Machine-learning estimates, not calculations

rhombohedral LaAlO3 (R-3c), Hf-on-Al substitution adjacent to one Cd atom in place of a host La atom by estimated HSE06 (remark: shallow levels aren't counted) => ε(+1/0) − E_V 0.41 eV
cubic AlAs, C_i-Li_i complex by ML-predicted HSE06 => binding energy evaluated at the conduction band's bottom 1.43 eV
beta-Ga2O3 (C2/m), Co interstitial beside interstitial Co by ML-predicted HSE06 (remark: shallow levels aren't counted) => energy of the +3/+2 transition below the conduction band bottom 2.09 eV
zinc-blende SiGe (F-43m), Sn on Ge's site next to interstitial Fe, an ordered alloy by estimated HSE06 => defect-pair binding energy for Sn_Ge(0) + Fe_i(+1) → Sn_Ge–Fe_i(+1) 0.09 eV
monoclinic HfO2, N interstitial, q = +3 by surrogate r2SCAN => kinetic barrier to long-range diffusion 1.94 eV
alpha-Al2O3 (R-3c), Ge_Al-Be_i pair by ML-estimated HSE06 (remark: shallow levels aren't counted) => energy of the +1/-1 transition above the valence band top 6.31 eV
α-quartz GeO2 (P3121), Li_Ge-Ni_i complex by ML-HSE06 => binding energy (positive if they attract) (Li_Ge(-1) + Ni_i(+2) → Li_Ge–Ni_i(+1)) 3.69 eV
3C-SiC, complex of substitutional carbon on the silicon sublattice and a germanium atom occupying a silicon site by estimated HSE06 => pair binding energy for a Fermi level at the valence band's top 0.02 eV
α-quartz SiO2, first-neighbour pair formed by substitutional S on the O site and interstitial F by surrogate HSE06 => binding energy (positive if they attract) (S_O(+1) + F_i(+1) → S_O–F_i(+2)) 2.76 eV
2H-WS2, fluorine substituting for sulfur paired with interstitial iron by ML-estimated HSE06 (remark: shallow levels aren't counted) => E(0/-1) − E_VBM 1.42 eV
zinc-blende BAs, P_B-H_i complex by estimated HSE06 => binding energy (positive if they attract) (between neutral defects) 1.5 eV
rutile SnO2, Ge atom occupying a Sn site next to Mg replacing a Sn atom by surrogate HSE06 => binding energy for E_F pinned at the valence band's top 0.31 eV
β-Si3N4, complex of Te substituting for N and Y replacing a Si atom by ML-HSE06 (remark: shallow levels aren't counted) => 0/-2 ionization level above the VBM 5.12 eV
InGaZnO4 (P2/m), Ga_Zn-Sc_Ga complex, an ordered alloy by ML-predicted HSE06 => binding energy when E_F lies at mid-gap 0.04 eV
2H-WSe2, complex of one H atom in an interstitial position and a single Zr atom replacing W at nearest-neighbour separation by surrogate HSE06 => binding energy (positive if they attract) (Fermi level at the valence band's top) 0.56 eV
ZrO2 (P42/nmc), migration of interstitial Co, tetragonal, charge +1 by ML-predicted r2SCAN => diffusion barrier 1.99 eV
anatase TiO2, P at a Ti site paired with a C atom at an interstitial site by ML-predicted HSE06 => binding energy of the +3 complex 1.16 eV
diamond, Al-on-C substitution with interstitial O as its nearest neighbour by estimated HSE06 => binding energy (positive if they attract) (Fermi level at the valence band's top) 3.23 eV
wurtzite AlN (P63mc), Zr_Al-C_i complex by ML-HSE06 (remark: shallow levels aren't counted) => charge transition level (+3/+2) below the conduction band minimum 4.72 eV
Sc2O3 (Ia-3), Zr atom at an interstitial site, q = +4, bixbyite by ML-r2SCAN => migration enthalpy 2.38 eV
La2O3 (P-3m1), Cl on interstitial sites in the +1 charge state, hexagonal by ML-estimated r2SCAN => hopping barrier for long-range diffusion 1.13 eV
hexagonal GaN, Se_N substitution paired with a H_i interstitial by ML-estimated HSE06 => binding energy of the 0 complex 0.85 eV
cubic GaSb, single Zn atom replacing Ga paired with As occupying one Ga site at nearest-neighbour distance by ML-predicted HSE06 (remark: shallow levels aren't counted) => ε(0/-1) referenced to the valence band edge 0.61 eV
cubic In2O3, substitutional Sc on the In site and F on the O sublattice side by side by estimated HSE06 => complex binding energy for total charge +1 0.12 eV